Estimates, from a fitted model

Columns: ML-estimated static relative permittivity; ML-estimated ΔH_f [eV/atom]; ML-estimated Young's modulus [gigapascals]; ML-estimated melting point [K]
Sr2ZnSi2Sb4O13: 10.6 -2.3 78 1300
Ca4LaTl3O10: 18.2 -2.3 120 1700
Zr0.25Ti0.25Sn0.2375Ir0.25Pt0.0125O2 [Pbcn, #60]: 25.2 -2.4 210 1700
LiBiMoWO8: 29.7 -2.0 90 1200
Ba3MgPtO6: 12.7 -2.5 130 1900
La3Ga13O24: 13.8 -2.6 140 1900
NiZrTa2O8 [P2/c, #13]: 23.1 -3.0 230 2100
Ba2DyTa0.1Nb0.9Ce0.018O6.04: 40.3 -3.4 200 2700